crystal & space group & case & method & remark & result \\
\hline
CaTaBO5 (001) surface & C2/c & - & ML-r²SCAN+rVV10 & - & surface energy 1.09 J/m² \\
ThNBr & P4/nmm & - & ML-DFT (r2SCAN) & without LO-TO splitting & highest zone-center phonon 595 cm⁻¹ \\
MnFeF6 & P-3 & - & ML-r²SCAN+U & - & predicted band gap 1.30 eV \\
ZrNbAs (001) surface & Pnma & - & ML-DFT (r2SCAN) & - & work function 3.98 eV \\
P63/mmc VP(10-10) on R-3m B13C2(0001) & - & - & ML-r²SCAN+rVV10 & this method failed a lab check & work of separation 3.16 J/m² \\
crystalline V3Mo on amorphous zirconia, interfacial oxygen 2 nm⁻² & - & - & ML-DFT (r2SCAN) & a learned potential made the glass & unrelaxed work of separation 3.71 J/m² \\
interface of Al0.625Ga0.375As0.9375P0.0625 with In0.375Al0.625As0.875Sb0.125, strained to In0.25Ga0.75As (001) & - & - & ML-HSE06+SOC & this method failed a lab check & electron barrier from the first layer into the second -0.04 eV \\
Rb3La(BO3)2 & Pnnm & - & ML-DFT (r2SCAN) & - & electron effective mass 0.56 electron masses \\
amorphous Zn69Zr17Sn7Ge7 oxide & - & - & ML-r²SCAN+rVV10 & a learned potential made the glass & density 5.59 g/cm³ \\
Fe6InGaB2 & Fm-3m & - & ML-DFT (r2SCAN) & - & formation energy 0.02 eV per atom \\
Ca2CoTaO6 & Fm-3m & N on O's site & ML-DD-RSH-CAM & further charges may be stable & transition level above valence band (0/-1) 2.72 eV \\
InAs/AlP on GaAs(001) & - & - & ML-HSE06+SOC & this method failed a lab check & electron barrier from the first layer into the second 0.35 eV \\